Output of a DFT surrogate for known or invented materials (not calculations):

1. barium orthostannate (space group No. 139): ML-r2SCAN meta-GGA CBM effective mass 0.41 m_0
2. As₂Te₃ (201) [C2/m] on top of LaAlO₃ (112̄0) [R3̄c]: ML-r²SCAN+rVV10 (remark: this method failed a lab check) work of separation 0.38 J/m2
3. HfPd3 on CdSe(000-1): ML-r2SCAN meta-GGA interface energy per unit area 0.98 J/m2
4. I1 Na3 O5 (space group No. 108): ML-TASK estimated bandgap energy 2.89 eV
5. Eu1 F6 Pd1(010) surface (space group No. 9): ML-r2SCAN meta-GGA ionization potential 8.02 eV
6. CuAu(101) on Pd2Si(11−21) (Fe2P structure): ML-r²SCAN+rVV10 (remark: this method failed a lab check) work of separation 2.64 J/m2
7. Ca2 Hf1 O4 (space group No. 91): ML-r2SCAN meta-GGA mean κ_lat at room temperature with no phonon–isotope scattering (r2SCAN phonon BTE) 8.9 W/(m·K)
8. NbC (100) [Fm3̄m] on Mg₂Ge (111) [Fm3̄m]: ML-r²SCAN+rVV10 with HSE06 band edges (remark: this method failed a lab check) Schottky barrier height for electrons 0.20 eV
9. β-Al₁.₅Ga₀.₅O₃/β-Al₀.₇₅In₀.₅Ga₀.₇₅O₃ heterojunction on β-Al₀.₇₅In₀.₅Ga₀.₇₅O₃(2̄01): an ML model of a dielectric-dependent hybrid + SOC (remark: this method failed a lab check) conduction band offset of β-Al₀.₇₅In₀.₅Ga₀.₇₅O₃ with respect to β-Al₁.₅Ga₀.₅O₃ -0.83 eV
10. a-Si₁₇Ta₁₂.₉La₁.₆O₆₈.₆: ML-r2SCAN meta-GGA (remark: a learned potential made the glass) per-atom formation energy -2.98 eV per atom
11. Cu3 Pt1 Pu4 (space group No. 139): ML-r²SCAN+rVV10 estimated bandgap energy 0.00 eV
12. AgCuS (100) [Cmcm] on top of CrSi₂ (101̄0) [P6₂22]: ML-r²SCAN+rVV10 (remark: this method failed a lab check) work of separation 2.19 J/m2
13. Pd3Pb3Cr4 (space group I4/m), (110) surface: ML-r²SCAN+rVV10 specific surface energy 1.10 J/m2
14. Cu₂CdGeSe₄ (001) [I4̄2m] on top of TiPtGe (110) [F4̄3m]: ML-r²SCAN+rVV10 (remark: this method failed a lab check) work of separation 1.70 J/m2
15. Cs2 In1 K1 Sb2 (space group No. 72), point defect Te_Sb: ML-r²SCAN+rVV10 with HSE06 band edges (remark: further charges may be stable) donor level (+1/0) above Ev 1.15 eV
16. Ge2 Lu1 O7 Y1 (space group No. 8), point defect Vac_O⁰, at the O-rich extreme: ML-r2SCAN meta-GGA defect formation energy 3.70 eV